Estimated by a model fitted to DFT

We ran ML-estimated r2SCAN+rVV10 on I4/mmm NbGa3(101) on P-3m1 Mg3Sb2(0001) (remark: this method failed a lab check: work of separation) and found that its work of separation is 1.5 J m-2.
We ran ML-estimated r2SCAN+rVV10 on Ni3Si(110) grown on Nb5Se4(110) and found that its work of separation is 2.6 J m-2.
We ran ML-estimated r2SCAN+rVV10 on P21/c NdS2(010) on P4/nmm BiOF(001) and found that its work of separation is 0.7 J m-2.
When P63/mmc Ti2AlN(0001) on R-3m PtCoO2(0001) is calculated with ML-estimated r2SCAN+rVV10, the work of separation is 8 J m-2.
When Sc2C(0001) grown on BaWO4(101) is calculated with ML-estimated r2SCAN+rVV10 (remark: this method failed a lab check: work of separation), the work of separation is 1.2 J m-2.
We ran ML-estimated r2SCAN+rVV10 on WN(10-10) grown on LiZnN(110) (remark: this method failed a lab check: work of separation) and found that its work of separation is 1.5 J m-2.
When Au(110) grown on BaHfN2(001) is calculated with ML-estimated r2SCAN+rVV10 (remark: this method failed a lab check: work of separation), the work of separation is 1.5 J m-2.
When Ba2CaWO6(101) grown on ScAlN2(100) [wurtzite (11-20)] is calculated with ML-estimated r2SCAN+rVV10, the work of separation is 1.7 J m-2.
We ran ML-estimated r2SCAN+rVV10 on NaInS2(10-14) grown on RbBr(100) and found that its work of separation is 0.3 J m-2.
We ran ML-estimated r2SCAN+rVV10 on Sc3InN(100) grown on BAsO4(100) (remark: this method failed a lab check: work of separation) and found that its work of separation is 3.5 J m-2.
When Ho(10-10) grown on K2Pt(111) is calculated with ML-estimated r2SCAN+rVV10 (remark: this method failed a lab check: work of separation), the work of separation is 1.3 J m-2.
When LiPd(0001) grown on WN(10-10) is calculated with ML-estimated r2SCAN+rVV10, the work of separation is 2.7 J m-2.
We ran ML-estimated r2SCAN+rVV10 on Ta2C(01-11) grown on PdF4(100) (remark: this method failed a lab check: work of separation) and found that its work of separation is 5.8 J m-2.
When Ni(001) on PbF2(110) (fluorite structure) is calculated with ML-estimated r2SCAN+rVV10 (remark: this method failed a lab check: a work of adhesion's change between two substrates), the work of separation is 0.9 J m-2.
We ran ML-estimated r2SCAN+rVV10 on CoSi(100) grown on ZnSe(110) (remark: this method failed a lab check: work of separation) and found that its work of separation is 0.9 J m-2.
When Ce(001) on YAlO3(100) (orthorhombic perovskite structure) is calculated with ML-estimated r2SCAN+rVV10 (remark: this method failed a lab check: a work of adhesion's change between two substrates), the work of separation is 1.6 J m-2.